Surrogate-model predictions for known or invented materials:

Crystal; Space group; Case; Theory; Remark; Result
glassy Zr0.56Nb0.44O2.22; -; -; ML-r2SCAN+rVV10; a learned potential made the glass; formation energy -3.28 eV/atom
W3Cr4(PO4)6; P-1; -; ML-r2SCAN+U; -; shear modulus 58 GPa
Y4Sc4Pd3Pt; P-62m; -; ML-r2SCAN meta-GGA; -; formation energy -0.73 eV per atom
Mo (110)–single-layer PtTe2 interface; -; -; ML-r2SCAN+rVV10 with HSE06 band edges; this method failed a lab check; electron barrier 1.01 eV
Cd2Ge3O8; P-3; (11-21) facet; ML-r2SCAN meta-GGA; -; surface energy 0.91 J/m²
Cd2BaTeSe2; Cm; -; ML-HSE06+D3; -; formation energy -1.14 eV per atom
La2Ni12P5; P21/m; (101) surface; ML-r2SCAN meta-GGA; -; adsorption energy of H by r2SCAN -0.80 eV
Mg2CdSe3; Cc; I on Se's site, in the growth that favours it most; ML-r2SCAN+rVV10 with HSE06 band edges; further charges may be stable; formation energy with Fermi level in mid gap 0.28 eV
glassy Sn0.52Ta0.31Y0.17O2.07; -; -; ML-r2SCAN+rVV10; a learned potential made the glass; formation energy -2.52 eV/atom
Hf3Pd4; P63/m; (11-20) facet; ML-r2SCAN meta-GGA; -; surface energy 1.81 J/m²
AgZnInF6; P-31c; -; ML-r2SCAN meta-GGA; without LO-TO splitting; highest zone-center phonon frequency 485 cm⁻¹
two-layer SbOI slab; -; -; ML-r2SCAN+rVV10; this method failed a lab check; work of separation 0.255 J/m²
Rb4AcLaTc2N8; Pmn21; -; ML-r2SCAN meta-GGA; -; mean electron effective mass 1.61 electron masses
cubic Ag (110) contact on cubic CoAl2O4 (111); -; -; ML-r2SCAN+rVV10 with HSE06 band edges; this method failed a lab check; electron barrier 2.93 eV
GeTi7Pd8; Fm-3m; -; ML-r2SCAN meta-GGA; -; mean linear thermal expansion at 300 K 11.6 ppm/K
K2Li6CeO6; R-3; -; ML-r2SCAN meta-GGA; -; formation energy -2.20 eV per atom
glassy Sn0.45Se0.32S0.13Te0.1; -; -; ML-r2SCAN with HSE06's shift; "a learned potential made the glass; this method failed a lab check"; predicted Tauc gap 0.82 eV
LaGa3(BO3)4; R32; -; ML-r2SCAN+U; -; hole mass 5.1 m_e
cubic SrF2 (111) deposited on rhombohedral RbSmO2 (10-14); -; -; ML-r2SCAN+rVV10 with HSE06 band edges; 4f levels left out; valence offset (film less substrate) -3.89 eV
BaAlGeF; P4/nmm; (102) facet; ML-r2SCAN meta-GGA; -; surface energy 0.56 J/m²
FeSn(BO3)2; R-3; evaluated at temperature T = 300 K; ML-r2SCAN meta-GGA; -; isotopically pure lattice thermal conductivity 13.4 W/(m K)
Mg6Ta7Al3Pd6; F-43m; -; ML-r2SCAN meta-GGA; -; predicted band gap 0.00 eV
NVGa2; P4/mmm; -; ML-r2SCAN meta-GGA; -; plasma frequency 3.72 eV
Nb3Tc6Pd3PtRh17; I4/mmm; -; ML-r2SCAN meta-GGA; -; formation energy -0.26 eV per atom